Provenance: each value below was estimated by a machine-learned model emulating the named method, and none was calculated or measured. Some random noise has been added.

The relaxed work of separation (cost per unit area of detaching the film, with the impurity on the more favourable face) obtained with ML-estimated r2SCAN+rVV10 for tugarinovite-type MoO2(010) coated with Ag(111), with 1.2e15 Mn atoms per square centimetre at the boundary (remark: this method has passed no lab check, and failed one on pairs that react) is 2.6 J/m².
Applied to an extra Na atom between lattice sites with Sn occupying one Ge site as its nearest neighbour in germanium, ML-estimated HSE06 gives the neutral binding energy (referenced to the two isolated neutral defects, positive if pairing is favoured) as about 0.4 eV.
The ML-estimated r2SCAN relaxed separation energy per unit area for ZrO2(100) (polar orthorhombic hafnia structure) coated with Rh(001), with a sheet density of 1.2e15 H atoms per cm² at the boundary (remark: not checked against measurements) is 0.7 J/m².
For a system consisting of the In_Si substitutional defect in the interfacial region of Ca2N/Si(111) (remark: an idealized interface), the ML-estimated r2SCAN best-site segregation energy is -0.4 eV.
ML-estimated HSE06 predicts the neutral-pair binding energy for ZnSe with Ti on the Zn sublattice sitting right next to a single N atom replacing Se to be 3.6 eV.
Based on ML-estimated r2SCAN+rVV10, the relaxed work of separation (cost per unit area of detaching the film, with the impurity on the more favourable face) for Sn(100) on ZnO(10-10) (wurtzite structure) with Al at an areal density of 6.0 nm^-2 between them (remark: this method failed a lab check: a work of adhesion's change between two substrates) is estimated at about 1.4 J/m2.
The ML-estimated r2SCAN functional places the work of separation for the Na(110)/ZrO2(111) (baddeleyite structure) interface after the addition of N at 11.1 atoms per nm² (remark: not checked against measurements) at about 0.3 J/m².
The ML-estimated HSE06 result for the defect-pair binding energy (all species neutral, positive for attraction) of Cl on the O sublattice and a single Si atom replacing O side by side in tetragonal SrTiO3 is 1.0 eV.
When Cl at an interstitial site placed at the Sr-on-Ge(001) interface (remark: an idealized interface) is treated with ML-estimated r2SCAN, the interface segregation energy (referenced to the dopant inside the semiconductor, negative if the best interface site attracts it) is -6.3 eV.
Question: For an extra S atom between lattice sites sitting between the ErSi (CrB type) film and the Ge(001) surface (remark: an idealized interface), what is the segregation energy (minimum dopant energy over interface sites minus its energy within the semiconductor) in ML-estimated r2SCAN? Answer: about -2.4 eV.
For O at an interstitial site at an interface site in the La3In/Si(001) stack (remark: an idealized interface), the ML-estimated r2SCAN segregation energy (dopant energy at the best interface site minus that inside the semiconductor) is -1.4 eV.
For an interstitial F atom immediately neighbouring a vacant O site in TiO2 (I41/amd), we find the ML-estimated HSE06 binding energy (drop in energy from two distant neutral defects to one neutral pair) to be about 5.91 eV.
For the neutral-pair binding energy (positive when the pair is more stable than its separate neutral parts) of the first-neighbour pair formed by one In atom in place of a host Si atom and a vacant Ge site in SiGe (F-43m), ML-estimated HSE06 yields 1.4 eV.
The interfacial dopant segregation energy that ML-estimated r2SCAN assigns to one S atom in an interstitial position at the buried interface of Pb (fcc)-covered Si(110) (remark: an idealized interface) is -3.53 eV.
ML-estimated HSE06 predicts the binding energy for a complex of one Nb atom in place of a host Si atom and one Nb atom in place of a host Ge atom at nearest-neighbour separation in SiGe (F-43m) (remark: all defects neutral) to be 1.0 eV.
If you need the pair dissociation energy (energy needed to split the neutral pair into isolated neutral defects) for a single Br atom replacing Ge and substitutional Mg side by side in Ge (Fd-3m), ML-estimated HSE06 gives 2.5 eV.
